Predictions of a model fitted to DFT for materials that may not exist (not calculations)

According to ML-r²SCAN, the (001) BaO6PbRh2 surface in Cmcm has an IP of 2.07 eV.
At the ML model of a learned potential level, amorphous Ti58As42 oxide shows a mass density of 3.92 g/cm³.